Predictions of a model fitted to DFT for materials that may not exist (not calculations)

formula & functional & ΔG_seg at grain boundaries [eV] \\
\hline
Ba-doped Ag at 600 K & ML-DFT-r2SCAN & -1.36 \\
O in Rh at 550 K & ML-DFT-r2SCAN & -1.19 \\
H-doped Ir at 900 K & ML-DFT-r2SCAN & -0.53 \\
Sn-doped Al at 550 K & ML-DFT-r2SCAN & -0.67 \\
Hf-doped hcp-Co at 400 K & ML-DFT-r2SCAN & -0.69 \\
C-doped Ir at 750 K & ML-DFT-r2SCAN & -1.18 \\
Br in Ir at 500 K & ML-DFT-r2SCAN & -1.83 \\
Ni in Ir at 550 K & ML-DFT-r2SCAN & -0.22 \\
Ga-doped Cu at 700 K & ML-DFT-r2SCAN & -0.22 \\
Ga-doped Cu at 750 K & ML-DFT-r2SCAN & -0.22 \\
Hg-doped Co at 750 K & ML-DFT-r2SCAN & -0.70 \\
Sb-doped hcp-Co at 400 K & ML-DFT-r2SCAN & -0.62 \\
Ru-doped Ir at 800 K & ML-DFT-r2SCAN & -0.07 \\
Tl-doped Al at 550 K & ML-DFT-r2SCAN & -0.76 \\
Br in Al at 400 K & ML-DFT-r2SCAN & -1.65 \\
Ca-doped Pd at 450 K & ML-DFT-r2SCAN & -0.63 \\
Rh-doped Ru at 850 K & ML-DFT-r2SCAN & -0.18 \\
C-doped Mo at 750 K & ML-DFT-r2SCAN & -2.23 \\
Si-doped Co at 600 K & ML-DFT-r2SCAN & -0.29 \\
La in Ru at 550 K & ML-DFT-r2SCAN & -1.62 \\
H in hcp Co at 550 K & ML-DFT-r2SCAN & -0.18 \\
Pb in Ti at 900 K & ML-DFT-r2SCAN & -0.34 \\
Ga-doped Co at 600 K & ML-DFT-r2SCAN & -0.20 \\
Zr-doped Rh at 500 K & ML-DFT-r2SCAN & -0.58 \\